Machine-learning estimates, not calculations

compound & symmetry & system & theory & remark & result \\
\hline
HfO2 & P21/c & interstitial Pd atom with charge +2, monoclinic & ML-r2SCAN & - & migration energy 3.72 eV \\
monoclinic ZrO2 & P21/c & nearest-neighbor pair of silicon in place of one zirconium atom and substitutional aluminum on the zirconium sublattice & estimated HSE06 & shallow levels aren't counted & (+2/+1) level measured from the valence band maximum 0.43 eV \\
theta-Al2O3 & - & C_Al-Ti_Al complex & ML-HSE06 & shallow levels aren't counted & ε(+1/0) − E_V 4.18 eV \\
wurtzite ZnO & - & In_Zn-Ti_Zn pair & ML-HSE06 & - & binding energy (positive if they attract) (between neutral defects) -0.26 eV \\
3C-SiC & F-43m & nearest-neighbour configuration of Al at a site normally held by Si and substitutional Bi on the C site & estimated HSE06 & shallow levels aren't counted & (+1/0) level measured from the valence band maximum 0.83 eV \\
HfSiO4 & I41/amd & Ag on Hf's site next to interstitial F & ML-HSE06 & shallow levels aren't counted & depth of the +1/0 level below the CBM 7.02 eV \\
zircon, ZrSiO4 & - & complex of Al on the Si sublattice and the Mg_Si substitutional defect at nearest-neighbour separation & ML-predicted HSE06 & shallow levels aren't counted & transition level above valence band (-2/-3) 2.06 eV \\
zinc-blende BAs & - & 0 state of Si(i) & ML-r2SCAN & - & rate-limiting migration barrier 1.16 eV \\
cubic GaP & - & As on Ga's site next to interstitial Cr & ML-predicted HSE06 & - & binding energy (positive if they attract) (As_Ga(0) + Cr_i(+1) → As_Ga–Cr_i(+1)) 0.77 eV \\
anatase TiO2 & - & W on Ti's site next to interstitial H & ML-estimated HSE06 & - & reaction energy gain for W_Ti(+2) + H_i(+1) → W_Ti–H_i(+3) -0.11 eV \\
hexagonal BN & - & complex of phosphorus at a nitrogen site and tantalum replacing a boron atom & ML-predicted HSE06 & - & E_B (neutral) 1.41 eV \\
WS2 & - & Mo atom at an interstitial site [0], bulk 2H & estimated r2SCAN & - & migration barrier 1.47 eV \\
alpha-quartz GeO2 & - & Ga on Ge's site next to interstitial Na & ML-HSE06 & - & binding energy associated with Ga_Ge(-1) + Na_i(-1) → Ga_Ge–Na_i(-2) 0.14 eV \\
β-Ga2O3 & - & V_Ga vacancy next to an extra, interstitial Be atom & ML-predicted HSE06 & - & energy released by the reaction v_Ga(-2) + Be_i(+2) → v_Ga–Be_i(0) 3.87 eV \\
Hf0.5Zr0.5O2 in hafnia's polar orthorhombic form, with Hf and Zr in alternate (001) planes & - & nearest-neighbor pair of P in place of one Zr atom and substitutional N on the O sublattice & ML-predicted HSE06 & shallow levels aren't counted & ε(-2/-4) above the valence band maximum 5.23 eV \\
molybdenite (MoS2) & P63/mmc & complex of P substituting for S and a F_i interstitial & surrogate HSE06 & shallow levels aren't counted & thermodynamic -1/-2 level above the valence band 0.43 eV \\
rock-salt TiN & - & vacancy-mediated vanadium diffusion on the N sublattice & surrogate r²SCAN & - & migration barrier 3.66 eV \\
2H-AlN & - & gallium at an aluminum site next to a Li_i interstitial & estimated HSE06 & - & binding energy (positive if they attract) (Fermi level at the valence band's top) 0.08 eV \\
wurtzite gallium nitride & P6$_3$mc, no. 186 & oxygen atom occupying a nitrogen lattice site adjacent to interstitial vanadium & ML-estimated HSE06 & shallow levels aren't counted & (4+/3+) charge transition level above the VBM 0.59 eV \\
zinc-blende SiGe & - & Hf on Si's site next to a vacancy of Ge, an ordered alloy & ML-HSE06 & shallow levels aren't counted & energy of the -1/-2 transition above the valence band top 0.66 eV \\
BeO & P63mc & Re substituting Be and migrating via a Be vacancy carrying total charge -2, wurtzite & estimated r2SCAN & - & kinetic barrier to long-range diffusion 2.55 eV \\
Sc2O3 & Ia-3 & +1 state of mobile interstitial Y, bixbyite & ML-predicted r2SCAN & - & rate-limiting migration barrier 1.85 eV \\
α-quartz SiO2 & - & complex of one F atom in place of a host O atom and a single Re atom replacing Si at nearest-neighbour separation & ML-estimated HSE06 & shallow levels aren't counted & 0/-1 thermodynamic level (from VBM) 5.71 eV \\
β-Si3N4 & - & single Fe atom replacing Si in the first coordination shell of I substituting for N & ML-HSE06 & shallow levels aren't counted & location of ε(+1/0) above the valence band edge 2.6 eV \\
cuprite Cu2O & - & Ta occupying one Cu site paired with Sn on the Cu sublattice at nearest-neighbour distance & ML-predicted HSE06 & - & binding energy when E_F lies at the conduction band's bottom 0.54 eV \\
fluorite CaF2 & - & La atom at an interstitial site in the +3 charge state & ML-predicted r2SCAN & - & long-range migration barrier 3.03 eV \\
diamond & - & F_C–V_C pair carrying total charge 0 & surrogate r2SCAN & - & migration barrier 5.61 eV \\
Si2N2O & Cmc21 & migration of interstitial molybdenum, orthorhombic, charge +1 & ML-r2SCAN & - & kinetic barrier to long-range diffusion 0.53 eV \\
zinc-blende CdTe & - & Mg on Cd's site next to interstitial F & ML-predicted HSE06 & shallow levels aren't counted & transition level for +1/-1 relative to the VBM 0.23 eV \\
SrTiO3 & I4/mcm & interstitial W with charge +2, tetragonal & surrogate r2SCAN & - & migration barrier 1.92 eV \\
sphalerite ZnSe & - & 1NN complex of one Ga atom in place of a host Zn atom with substitutional Cl on the Se site & estimated HSE06 & - & charge-conserving binding energy for Cl_Se(+1) + Ga_Zn(+1) → Cl_Se–Ga_Zn(+2) -0.38 eV \\
zinc-blende GaAs & F-43m & nearest-neighbor pair of substitutional Sn on the Ga sublattice and Nb at a Ga site & estimated HSE06 & shallow levels aren't counted & transition level above valence band (+2/+1) 0.41 eV \\